# Predictions of a model fitted to DFT for real and hypothetical materials (not first-principles results)

ML-r²SCAN predicts that Mg4Ni4Sc9Y3 (space group Pmmm, #47) has a K0 of 58 GPa.
ML-r²SCAN predicts that the (041) face of InMg3Pt (space group Cmcm, #63) has an E_vac − EF of 3.62 eV.
ML-r²SCAN gives Al2O3 with a MgZr metal gate (remark: a learned potential made the glass; this method failed a lab check) an eWF of 3.43 eV.
ML-r²SCAN+rVV10 predicts that cubic ZnS(110) covered by hexagonal LaCu2(10-11) (remark: this method failed a lab check) has a work of interfacial separation of 1.55 J/m^2.
ML-r²SCAN gives AlBa6Ir2O16Ta (space group I4/mmm, #139) a rigidity modulus of 73 GPa.
ML-GGA-PBEsol gives the (310) face of Au2La2Pd3Zn9 (space group Pm-3n, #223) an E_vac − EF of 3.77 eV.
ML-r²SCAN predicts that Mg14SnZn (space group P31m, #157) has a Drude plasma energy ħΩ_p of 5.47 eV.
ML-r²SCAN+rVV10 with HSE06 band edges gives a cubic Sc3InN(111)/rhombohedral B6O(0001) stack (remark: this method failed a lab check) an n-type barrier height of 0.12 eV.
ML-r²SCAN+rVV10 predicts that the neutral point defect V_O in C20H8Br2O2 (space group P21/c, #14) (in the oxygen-rich limit) has an E_form of 3.40 eV.
ML-r²SCAN predicts that CaNdRhGeO6 (space group P21) (remark: 4f levels left out) has an estimated band gap of 1.41 eV.
ML-r²SCAN predicts that RbSm2F7 (space group Cmmm) has a heat of formation of -3.92 eV/atom.
ML-r²SCAN predicts that BaLa2Nd2O7 (space group P42/mnm, #136) has an average electron effective mass of 0.92 mₑ.
ML-r²SCAN+rVV10 with HSE06 band edges predicts that As on Se's site in AgScP2Se6 (space group P-31c) (in the growth that favours it most) (remark: further charges may be stable) has a defect formation energy E^f for a mid-gap Fermi level of 0.94 eV.
ML-r²SCAN predicts that AcIO8Tc2 (space group P-3m1, #164) has a hole eff. mass of 6.5 mₑ.
ML-r²SCAN+rVV10 gives orthorhombic GeSe(100) covered by trigonal Si3N4(10-10) (remark: this method failed a lab check) a work of interfacial separation of 1.30 J/m^2.
ML-r²SCAN+rVV10 predicts that As2GaPt3 (space group P21/m, #11) has an estimated band gap of 0.00 eV.
ML-r²SCAN gives Ag2GeS4Zn (space group Pmn21, #31) a high-frequency dielectric constant ε∞ (r2SCAN) of 6.31.
ML-r²SCAN+rVV10 predicts that cubic YP(100) covered by cubic ThN(111) (remark: this method failed a lab check) has a work of interfacial separation of 1.99 J/m^2.
ML-r²SCAN predicts that AgHfNi4 (space group Immm, #71) has a K0 of 183 GPa.
ML-r²SCAN with HSE06's shift gives a-Ga35Ge18Te47 (remark: a learned potential made the glass; this method failed a lab check) an estimated Tauc gap energy ET of 0.80 eV.
ML-r²SCAN predicts that the (111) face of Pd15Pt7TiZn (space group Pmm2, #25) has an E_vac − EF of 4.92 eV.
ML-r²SCAN with HSE06 band edges gives the point defect N_Ge in Ge3N4 (space group P63/m, #176) (remark: further charges may be stable) an E(0/−) - E_VBM of 1.91 eV.
ML-r²SCAN predicts that Ag2Hg21Mg6Sr6 (space group P2/m, #10) has a K0 of 44.3 GPa.
ML-r²SCAN+rVV10 predicts that the (01-1) face of Se10Ti5V (space group P-1, #2) has an E_vac − EF of 4.91 eV.